Predictions of a model fitted to DFT (not calculations)

We ran ML-r2SCAN+rVV10 on Pt (001)/tugarinovite-structured WO2 (100) (remark: this method failed a lab check) and found that its ideal work of separation is 2.2 J/m2.
We ran ML-r2SCAN+rVV10 on Co (0001)/B-terminated aluminium diboride-structured HfB2 (0001) (remark: this method failed a lab check) and found that its ideal work of separation is 5.0 J/m2.
When CuZn (110)/rutile-structured RuO2 (101) is calculated with ML-r2SCAN+rVV10 (remark: this method failed a lab check), the ideal work of separation is 1.9 J/m2.
We ran ML-r2SCAN+rVV10 on V (110)/fluorite-structured CoSi2 (111) (remark: this method failed a lab check) and found that its ideal work of separation is 4.7 J/m2.
We ran ML-r2SCAN+rVV10 on Pd (111)/lithiophosphate-structured Li3PO4 (110) (remark: this method failed a lab check) and found that its ideal work of separation is 0.7 J/m2.
We ran ML-r2SCAN+rVV10 on In (101)/Si3N4 (10−10) (α-silicon nitride type) (remark: this method failed a lab check) and found that its ideal work of separation is 1.5 J/m2.
We ran ML-r2SCAN+rVV10 on Re (0001)/zabuyelite-structured Li2CO3 (001) (remark: this method failed a lab check) and found that its ideal work of separation is 0.5 J/m2.
We ran ML-r2SCAN+rVV10 on Hf(0001) on W-ended W2B(001) (CuAl2 structure) (remark: this method failed a lab check) and found that its ideal work of separation is 5.0 J/m2.
We ran ML-r2SCAN+rVV10 on Au (111)/rhombohedral oxyfluoride-structured YOF (0001) (remark: this method failed a lab check) and found that its ideal work of separation is 0.4 J/m2.
When Cd (0001)/N-terminated TaN (0001) (tungsten carbide type) is calculated with ML-r2SCAN+rVV10 (remark: this method failed a lab check), the ideal work of separation is 1.7 J/m2.
We ran ML-r2SCAN+rVV10 on Rh (001)/wurtzite-structured ZnO (11−20) (remark: this method failed a lab check) and found that its ideal work of separation is 1.9 J/m2.
We ran ML-r2SCAN+rVV10 on NiAl (110)/anti-anatase-structured Mo2N (101) (remark: this method failed a lab check) and found that its ideal work of separation is 3.1 J/m2.
When Y (0001)/antifluorite-structured Na2O (111) is calculated with ML-r2SCAN+rVV10 (remark: this method failed a lab check), the ideal work of separation is 0.8 J/m2.
When Sn (100)/In2O3 (0001) (corundum type) is calculated with ML-r2SCAN+rVV10 (remark: this method failed a lab check), the ideal work of separation is 1.0 J/m2.
We ran ML-r2SCAN+rVV10 on CuZn (110)/zircon-structured YPO4 (100) (remark: this method failed a lab check) and found that its ideal work of separation is 0.7 J/m2.
When CuZn (110)/rhombohedral trifluoride-structured AlF3 (10−10) is calculated with ML-r2SCAN+rVV10 (remark: this method failed a lab check), the ideal work of separation is 0.2 J/m2.
When CuZn (110)/SiO2 (001) (α-cristobalite type) is calculated with ML-r2SCAN+rVV10 (remark: this method failed a lab check), the ideal work of separation is 1.6 J/m2.
When W(110) on LaInO3(010) (orthorhombic perovskite structure) is calculated with ML-r2SCAN+rVV10 (remark: this method failed a lab check), the ideal work of separation is 3.1 J/m2.
When Al(111) on ZnO(10−10) (wurtzite structure) is calculated with ML-r2SCAN+rVV10 (remark: this method failed a lab check), the ideal work of separation is 1.6 J/m2.
We ran ML-r2SCAN+rVV10 on Ta (110)/scheelite-structured PbWO4 (101) (remark: this method failed a lab check) and found that its ideal work of separation is 1.5 J/m2.
We ran ML-r2SCAN+rVV10 on NiAl (110)/Pt-terminated delafossite-structured PtCoO2 (0001) (remark: this method failed a lab check) and found that its ideal work of separation is 5.4 J/m2.
When W (110)/anti-anatase-structured Mo2N (001) is calculated with ML-r2SCAN+rVV10 (remark: this method failed a lab check), the ideal work of separation is 4.5 J/m2.
When In (101)/caesium chloride-structured RuSi (110) is calculated with ML-r2SCAN+rVV10 (remark: this method failed a lab check), the ideal work of separation is 1.8 J/m2.
When Zr(0001) on MgTiO3(10−14) (ilmenite structure) is calculated with ML-r2SCAN+rVV10 (remark: this method failed a lab check), the ideal work of separation is 2.3 J/m2.
We ran ML-r2SCAN+rVV10 on Pb (111)/Ta-terminated TaN (10−11) (tungsten carbide type) (remark: this method failed a lab check) and found that its ideal work of separation is 2.3 J/m2.
When TiAl(101) on Ni2Si(210) (Co2Si structure) is calculated with ML-r2SCAN+rVV10 (remark: this method failed a lab check), the ideal work of separation is 3.8 J/m2.
We ran ML-r2SCAN+rVV10 on Bi (0001)/FeB-structured TiSi (210) (remark: this method failed a lab check) and found that its ideal work of separation is 0.8 J/m2.
We ran ML-r2SCAN+rVV10 on Cu (111)/rutile-structured MgF2 (110) (remark: this method failed a lab check) and found that its ideal work of separation is 0.5 J/m2.
When Al (111)/matlockite-structured BiOCl (001) is calculated with ML-r2SCAN+rVV10 (remark: this method failed a lab check), the ideal work of separation is 0.3 J/m2.
When CuPd (110)/orthorhombic perovskite-structured CaTiO3 (100) is calculated with ML-r2SCAN+rVV10 (remark: this method failed a lab check), the ideal work of separation is 1.1 J/m2.
We ran ML-r2SCAN+rVV10 on TiN(001) on MoB2(01−12) (rhombohedral MoB2 structure) (remark: this method failed a lab check) and found that its ideal work of separation is 2.3 J/m2.
When CuPd (110)/FeSi-structured RhSi (001) is calculated with ML-r2SCAN+rVV10 (remark: this method failed a lab check), the ideal work of separation is 3.3 J/m2.